A fitted model's guesses for materials that may not exist

ML-DFT-r2SCAN gives triclinic Zn<sub>2</sub>Ir<sub>3</sub>Pd (space group P1) a real part of the dielectric function at 633 nm of -9.